Estimated by a model fitted to DFT

{"compound": "ScGe(010) [Cmcm] with a HfSi₂(010) [Cmcm] overlayer", "method": "ML-r²SCAN+rVV10", "work of separation W_sep [J/m²]": 2.3}
{"compound": "Fm-3m NdS(100) on Fd-3m Ge(100)", "method": "ML-r²SCAN+rVV10", "remark": "this method failed a lab check: work of separation", "work of separation W_sep [J/m²]": 1.4}